Values estimated by a neural network for materials that may not exist

We ran ML-r2SCAN+rVV10 on the monoclinic LaY2P3 (2 0 -1) surface (space group #12) and found that its work function is 3.64 eV. We ran ML-vdW-DF-cx on hexagonal Mn5Cr5Te8As8 (space group #186) and found that its estimated band gap is 0.00 eV.